Neural-network predictions for known or invented materials (not calculations)

crystal  symmetry  case  theory  remark  result
Ti2CCl2/ML SnS2 contact  -  -  ML-r2SCAN+rVV10  -  unrelaxed work of adhesion 0.2 J/m^2
Ag2CuAsS4  Pmn21  -  ML-r2SCAN meta-GGA  -  electron effective mass 0.16 mₑ
Cd3BeO4  Pnma, #62  interstitial hydrogen atom (H_i), in the growth that favours it most  ML-r2SCAN with HSE06 band edges  further charges may be stable  defect formation enthalpy with the Fermi energy at midgap -0.5 eV
GeBi2Se  I4/mmm, #139  (100) slab  ML-r2SCAN+rVV10  -  surface energy σ 0.4 J/m^2
Zr5As4  P63/mcm, #193  (0001) slab  ML-r2SCAN meta-GGA  -  E_vac − EF 3.4 eV
BiCuO2  R-3m, #166  (01-12) slab  ML-r2SCAN+U  -  IP 4.4 eV
RbMg2InS4  I-42m  Rb on Mg's site  ML-HSE06 hybrid DFT  further charges may be stable  (+1/0) level relative to the valence band maximum 0.7 eV
La2AsCl2  R-3m, #166  (01-18) slab  ML-GGA-PBEsol  -  surface energy σ 0.4 J/m^2
VInCuSiO6  P21/c  -  ML-r2SCAN meta-GGA  without LO-TO splitting  highest-frequency Γ mode without LO–TO splitting 980 cm⁻¹
RhPt12Ga3  P4/mmm, #123  -  ML-r2SCAN meta-GGA  -  plasma frequency ωp 3.7 eV
GeSe2  Fdd2, #43  phosphorus incorporated on the selenium sublattice (PSe)  ML-r2SCAN+rVV10 with HSE06 band edges  further charges may be stable  (+1/0) level relative to the valence band maximum 0.7 eV
TlRu16Pt7O48  Fmmm  -  ML-GGA-PBEsol  -  ΔHf -0.9 eV per atom